Estimated by a model fitted to DFT

Compound & Space group & Case & Method & Result \\
\hline
α-SnO & - & substitutional silicon on the oxygen site paired with chromium at an interstitial site & ML-estimated HSE & pair binding energy ((Si$_{\mathrm{O}}$-Cr$_{\mathrm{i}}$)$^{+2}$ formed from Si$_{\mathrm{O}}^{0}$ + Cr$_{\mathrm{i}}^{+2}$, energy cost of separating the pair) 0.9 eV \\
2H-WSe$_2$ & P6$_3$/mmc, no. 194 & substitutional barium on the tungsten site paired with substitutional lutetium on the tungsten site & estimated HSE & pair binding energy ((Ba$_{\mathrm{W}}$-Lu$_{\mathrm{W}}$)$^{-3}$ formed from Ba$_{\mathrm{W}}^{-2}$ + Lu$_{\mathrm{W}}^{-1}$, energy cost of separating the pair) -0.04 eV \\